Machine-learning estimates for materials that may not exist:

Q: What does ML-r2SCAN meta-GGA give for Mo2Ni3 (I4/mmm)?
A: The ε″ (interband, 3 eV) is 26.8.

Task: estimate the ML-r2SCAN meta-GGA result for Mg2V (Cmcm).
Answer: ε″ (interband, 3 eV) 12.0

Q: What does ML-r2SCAN meta-GGA give for LaRh2Al2 (I4/mmm)?
A: The ε″ (interband, 3 eV) is 11.9.

Q: What does ML-r2SCAN meta-GGA give for Ba4Ni3Sn (Pmm2)?
A: The ε″ (interband, 3 eV) is 9.1.